# Values estimated by a neural network for known or invented materials

Calculations on the (1 0 0) monoclinic IrGaGe surface [P2_1/m] with ML-DFT (r2SCAN) yield a surface energy γ of 0.87 J/m2. Calculations on Al on Sr's site in Sr11Al14S32 [C2] with ML-DD-RSH-CAM (remark: further charges may be stable) yield a (1+/0) charge transition level above the VBM of 2.86 eV.